ML estimates:

[ML-r2SCAN] K₃Ca₂Br₇ (Cmcm): cohesive energy = 3.49 eV per atom
[ML-r2SCAN+SOC] Tl₄TeBr₂ (I4̄2d): valence-band spin-splitting constant = 0.1843 eV Å
[ML-r2SCAN+rVV10] LiCaSnCl₅ (P1): splitting of the top two valence bands = 0.548 eV
[ML-r2SCAN] HfCrAl6 (P4/mmm): electronic density of states at the Fermi level N(EF) = 0.311 per eV per atom